Machine-learning estimates, not calculations

Crystal & Symmetry & System & Functional & Remark & Result \\
\hline
monoclinic ZrO2 & - & Al on Zr's site next to In on Zr's site & ML-predicted HSE06 & - & binding energy (positive if they attract) (between neutral defects) 1.53 eV \\
HfZrO4 & Pc & complex of aluminum at a hafnium site and a bromine atom occupying an oxygen site, an ordered alloy & ML-estimated HSE06 & - & binding energy of the +2 complex 1.82 eV \\
SiC & P63mc & Cu migration by the interstitial mechanism, 4H, charge 0 & ML-HSE06 & - & migration barrier 1.18 eV \\
zinc-blende GaAs & - & Fe at a Ga site next to an In_Ga substitution & ML-HSE06 & - & binding energy (positive if they attract) (between neutral defects) 0.04 eV \\
h-BN & P63/mmc & substitutional S on the N site next to a single Ti atom replacing B & ML-predicted HSE06 & shallow levels aren't counted & +2/+1 thermodynamic level (from VBM) 1.26 eV \\
C & Fd-3m & S substituting for C paired with an extra Be atom between lattice sites at nearest-neighbour distance & surrogate HSE06 & shallow levels aren't counted & (+3/+2) level measured from the valence band maximum 0.16 eV \\
alpha-Al2O3 & - & Be on Al's site next to O on Al's site & surrogate HSE06 & - & charge-conserving binding energy for Be_Al(-1) + O_Al(+1) → Be_Al–O_Al(0) 1.19 eV \\
wurtzite ZnO & P63mc & F on O's site next to interstitial Zn & surrogate HSE06 & - & defect-pair binding energy for F_O(+1) + Zn_i(+2) + 2 e⁻ → F_O–Zn_i(+1) -0.36 eV \\
A-La2O3 & - & complex of substitutional fluorine on the oxygen sublattice and titanium on the lanthanum site & ML-predicted HSE06 & - & binding energy with the Fermi level at mid-gap 0.2 eV \\
beta-Ga2O3 & C2/m & Ag_Ga-O_i pair & estimated HSE06 & - & fixed-charge binding energy (q = -1) 0.95 eV \\
monoclinic HfO2 & - & one Na atom in place of a host Hf atom immediately neighbouring the La_Hf substitutional defect & ML-HSE06 & shallow levels aren't counted & -2/-4 ionization level above the VBM 2.14 eV \\
2H-WSe2 & - & nearest-neighbour configuration of a single In atom replacing W and As substituting for W & ML-predicted HSE06 & - & binding energy with the Fermi level at mid-gap -0.1 eV \\
zinc-blende GaP & F-43m & Hf on Ga's site next to interstitial vanadium (V, which isn't a vacancy) & estimated hybrid DFT (HSE06) & - & binding energy (Hf$_{\mathrm{Ga}}$[+] + vanadium$_{\mathrm{i}}$[0] → (Hf$_{\mathrm{Ga}}$–vanadium$_{\mathrm{i}}$)[+], isolated defects minus complex) 0.36 eV \\
c-Si & - & Li interstitial paired with Ag occupying one Si site at nearest-neighbour distance & ML-estimated HSE06 & - & defect-pair binding energy for Ag_Si(-1) + Li_i(+1) → Ag_Si–Li_i(0) 0.85 eV \\
orthorhombic Si2N2O & - & Mg-on-Si substitution directly beside an interstitial Li atom & ML-HSE06 & - & binding energy in the neutral charge state 5.95 eV \\
InGaAs2 & P-4m2 & Hf migration by the interstitial mechanism, ordered zinc-blende, charge +2 & ML-predicted r2SCAN & - & energy barrier for diffusion (excluding formation) 1.15 eV \\
wurtzite GaN & - & 1NN complex of C occupying one N site with substitutional Ca on the Ga site & surrogate HSE06 & shallow levels aren't counted & +2/0 charge-state transition energy above the VBM 0.8 eV \\
β-Si3N4 & - & Li_Si-Be_i complex & ML-HSE06 & - & charge-conserving binding energy for Li_Si(-2) + Be_i(+2) → Li_Si–Be_i(0) 4.16 eV \\
α-quartz SiO2 & - & C on the O site paired with a O vacancy in the +2 charge state & surrogate HSE06 & - & migration barrier 3.76 eV \\
orthorhombic YF3 & - & S_F–V_F pair in the -2 charge state & ML-HSE06 & - & migration enthalpy 2.2 eV \\
rutile (TiO2) & - & complex of one Ca atom in place of a host Ti atom and Se on the O sublattice at nearest-neighbour separation & ML-estimated HSE06 & shallow levels aren't counted & ε(+4/+2) referenced to the valence band edge 0.58 eV \\
fluorite CaF2 & - & Na atom occupying a Ca site beside substitutional Ba on the Ca sublattice & surrogate HSE06 & - & binding energy when E_F lies at the conduction band's bottom 0.22 eV \\
zinc-blende GaSb & F-43m & first-neighbour pair formed by a single Mg atom replacing Ga and O substituting for Sb & ML-predicted HSE06 & - & binding energy for all-neutral constituents 1.63 eV \\
germanium & - & one Zn atom in place of a host Ge atom directly beside one In atom in place of a host Ge atom & ML-estimated HSE06 & shallow levels aren't counted & thermodynamic -1/-2 level above the valence band 0.33 eV \\